Learned estimates of DFT results for materials that may not exist

Q: What does ML-r²SCAN+rVV10 give for ordered Cs<sub>0.5</sub>K<sub>0.5</sub>P(110) surface [No. 19] (from the bulk band edges)?
A: The ionisation energy is 1.86 eV.

Q: What does ML-DFT-r2SCAN give for CeIn<sub>3</sub>O<sub>5</sub>F<sub>3</sub>(010) surface [No. 8] (from the bulk band edges)?
A: The ionisation energy is 7.09 eV.

Q: What does ML-DFT-HSE06 give for the (100) surface of MgCd3Se4 [P-43m] (from the bulk band edges)?
A: The ionisation energy is 6.16 eV.

Q: What does ML-DFT-r2SCAN give for ScSb<sub>3</sub>O<sub>9</sub>(001) surface [No. 63] (from the bulk band edges)?
A: The ionisation energy is 6.56 eV.

Q: What does ML-DFT-HSE06 give for CsSn(112) surface [No. 142] (from the bulk band edges)?
A: The ionisation energy is 2.40 eV.

Task: estimate the ML-DFT-HSE06 result for the (110) surface of Ga2AsP [I-42d] (from the bulk band edges).
Answer: ionisation energy 5.49 eV

Task: estimate the ML-DFT-HSE06 result for neodymium tungstate(001) surface [No. 15] (from the bulk band edges) (remark: 4f levels left out).
Answer: ionisation energy 8.78 eV

Q: What does ML-DFT-HSE06 give for the (401) surface of Ca5ZrN4F2 [C2/m] (from the bulk band edges)?
A: The ionisation energy is 3.27 eV.